crystal, symmetry, theory, remark, result
Rb2P3Br, "C2/c, monoclinic", ML-r2SCAN meta-GGA, -, "bandgap (r2SCAN, SOC not included) 1.9 eV"
HfMn2Pd9, "P4/mmm, tetragonal", ML-r2SCAN meta-GGA, -, cohesive energy 4.7 eV per atom
Co4Ge4Pd, "I4/mmm, tetragonal", ML-r2SCAN meta-GGA, -, volume magnetization μ_0M 0.00 T
Y4GaS3, "Cmmm, orthorhombic", ML-r2SCAN+rVV10, -, plasmonic quality factor −ε_1/ε_2 at 633 nm 0.1
AgInTe2(110) (I-42d) on top of BaHCl(001) (P4/nmm), -, ML-r2SCAN+rVV10, -, dipole-induced potential shift at the interface 0.0 eV
Cd2GeSnP4, "I-4, tetragonal", ML-r2SCAN meta-GGA, -, "ω_LO,max at Γ 374 1/cm"
KHg5Br11, "C2/m, monoclinic", ML-r2SCAN+rVV10 and r2SCAN, -, ν of the strongest IR band 137 1/cm
"melt-quenched amorphous TiLaOxNy (Ti:La = 91:9, O:N = 57:43)", -, ML-r2SCAN+rVV10, a learned potential made the glass, mean cation coordination number 5.5
V6GeTi, "Cmmm, orthorhombic", ML-r2SCAN meta-GGA, -, DFT+SOC formation energy -0.2 eV per atom
HfMnCoRu, "F-43m, cubic", ML-r2SCAN meta-GGA, -, volume magnetization μ_0M 0.88 T
CsRb3Tl2Br6, "P-1, triclinic", ML-HSE06 hybrid DFT, -, predicted band-gap energy (incl. SOC) 4.2 eV
SrCu6Ga5, "Cmmm, orthorhombic", ML-r2SCAN meta-GGA, -, min. plasma freq. 4.0 eV
SrCrPdP2, I-4m2, ML-r2SCAN meta-GGA, -, mean atomic volume 19 Å³/atom
SrCu3Rh2, "P6/mmm, hexagonal", ML-r2SCAN meta-GGA, -, elastic constant C13 85 GPa
TlBTe4, "C2/c, monoclinic", ML-r2SCAN+rVV10 shifted to the HSE06 gap, -, direct absorption onset at α = 1 μm⁻¹ 1.3 eV
ScBiTa2O8, "I-4, tetragonal", ML-r2SCAN shifted to the HSE06 gap, -, refractive-index anisotropy at 589 nm 0.07